Surrogate-model predictions

With ML-estimated r2SCAN+rVV10, we obtain for Pnma TiB(001) on Pm-3m NbO(100) an interface separation energy of 5.89 J m⁻².

Calculations on the ZrSi2-type HfGe₂ (021)/tetragonal Ba₂ZrO₄ (110) interface with ML-estimated r2SCAN+rVV10 (remark: this method failed a lab check: work of separation) yield an interface separation energy of 1.02 J m⁻².

Calculations on a TiAl (101)/HfGeO₄ (001) stack with ML-estimated r2SCAN+rVV10 (remark: this method failed a lab check: a work of adhesion's change between two substrates) yield a work of interfacial separation per unit area of 2.82 J m⁻².

Calculations on the L-Mg₂NF (001)/orthorhombic PbZrO₃ (001) interface with ML-estimated r2SCAN+rVV10 yield an interface separation energy of 2.59 J m⁻².

With ML-estimated r2SCAN+rVV10, we obtain for I4/mcm Ta2Ni(110) on Pnma GeSe(100) (remark: this method failed a lab check: work of separation) an interface separation energy of 3.28 J m⁻².

With ML-estimated r2SCAN+rVV10, we obtain for the cubic AgSbF₆ (110)/tetragonal MnF₂ (100) interface an interface separation energy of 0.47 J m⁻².

With ML-estimated r2SCAN+rVV10, we obtain for the orthorhombic Ti₆Ge₅ (011)/SnSe (100) [Pnma] interface (remark: this method failed a lab check: work of separation) an interface separation energy of 1.77 J m⁻².

Calculations on a Pd (111)/RuSi (110) stack with ML-estimated r2SCAN+rVV10 (remark: this method has passed no lab check, and failed one on pairs that react) yield a work of interfacial separation per unit area of 4.1 J m⁻².

Calculations on the tetragonal CoPt (001)/tetragonal Sr₂ZnN₂ (001) interface with ML-estimated r2SCAN+rVV10 (remark: this method failed a lab check: work of separation) yield an interface separation energy of 1.13 J m⁻².

With ML-estimated r2SCAN+rVV10, we obtain for the tetragonal NbP (101)/rhombohedral Pt₃Te₄ (0001) interface an interface separation energy of 1.15 J m⁻².

With ML-estimated r2SCAN+rVV10, we obtain for the tetragonal Pb₂ZrTiO₆ (110) [perovskite (100)]/trigonal SrZn₂As₂ (101̄1) interface an interface separation energy of 1.14 J m⁻².

Calculations on Au(001) on AlF3(11−20) (rhombohedral trifluoride structure) with ML-estimated r2SCAN+rVV10 (remark: this method failed a lab check: a work of adhesion's change between two substrates) yield a work of interfacial separation per unit area of 0.29 J m⁻².

With ML-estimated r2SCAN+rVV10, we obtain for a Ti (0001)/Ni₂Si (100) stack (remark: this method has passed no lab check, and failed one on pairs that react) a work of interfacial separation per unit area of 4.54 J m⁻².

Calculations on Sr(001) on TaSi2(0001) (C40 structure) with ML-estimated r2SCAN+rVV10 (remark: this method has passed no lab check, and failed one on pairs that react) yield a work of interfacial separation per unit area of 1.87 J m⁻².

Calculations on the orthorhombic YSi (001)/orthorhombic Cu₃Sn (100) interface with ML-estimated r2SCAN+rVV10 yield an interface separation energy of 1.96 J m⁻².

Calculations on I-42d AgGaSe2(101) on C2/m Ga2O3(100) with ML-estimated r2SCAN+rVV10 yield an interface separation energy of 0.38 J m⁻².

Calculations on Pm-3m NbO(100) on Pm-3m TbMg(100) with ML-estimated r2SCAN+rVV10 yield an interface separation energy of 2.93 J m⁻².

Calculations on P6/mmm MgB2(0001) on Pm-3m SrHg(110) with ML-estimated r2SCAN+rVV10 yield an interface separation energy of 2.56 J m⁻².

Calculations on the tetragonal NbP (101)/pyrite-type CuS₂ (110) interface with ML-estimated r2SCAN+rVV10 yield an interface separation energy of 3.16 J m⁻².

Calculations on Fm-3m ZrB12(100) on Fm-3m KF(100) with ML-estimated r2SCAN+rVV10 (remark: this method failed a lab check: work of separation) yield an interface separation energy of 0.7 J m⁻².

With ML-estimated r2SCAN+rVV10, we obtain for Pnma LaGaO3(110) on P42/mnm MgF2(101) an interface separation energy of 1.16 J m⁻².

With ML-estimated r2SCAN+rVV10, we obtain for the orthorhombic Pd₃B (001)/tetragonal NbTe₄ (110) interface an interface separation energy of 1.43 J m⁻².

With ML-estimated r2SCAN+rVV10, we obtain for the bcc V (110)/C15 MgCu₂ (100) interface an interface separation energy of 3.59 J m⁻².

Calculations on the orthorhombic PdGe (011)/triclinic CaGe₂O₅ (101̄) interface with ML-estimated r2SCAN+rVV10 (remark: this method failed a lab check: work of separation) yield an interface separation energy of 1.19 J m⁻².